CaMoON2 [P1] by ML-r2SCAN meta-GGA → elastic constant (C12) 101 GPa
Cr$_{4}$MnMgO$_{8}$ [F-43m] by ML-r²SCAN and HSE06 → elastic constant (C12) 143 GPa
Sr2Mg3Au2 [C2/m] by ML-r2SCAN meta-GGA → elastic constant (C12) 33 GPa
Mg$_{2}$BaSbN [P4/mmm] by ML-r²SCAN+rVV10 → elastic constant (C12) 45 GPa